ZnSiN2 in Pna21, Li dopant on a Zn site (Li(Zn))
functional: ML-r2SCAN with HSE06 band edges
remark: further charges may be stable
transition level above valence band (0/-1): 0.74 eV